Estimates from a network trained on simulations for materials that may not exist (not calculations).

| formula | symmetry | method | result |
|---|---|---|---|
| C10H9Br4N3Pt | P2_1/m, #11 | ML-r2SCAN+rVV10 | mh* 4 m0 |
| PdNi2Se2 | C2/m | ML-DFT-r2SCAN | plasma energy ħω_p 3.1 eV |